Predictions of a model fitted to DFT for known or invented materials.

## NaTaO₃–SrGeO₃ heterointerface on La₀.₅Bi₀.₅ScO₃(001)
an ML model of a dielectric-dependent hybrid+SOC results
remark: this method failed a lab check
valence band discontinuity ΔEv (positive if higher in NaTaO₃): -0.32 eV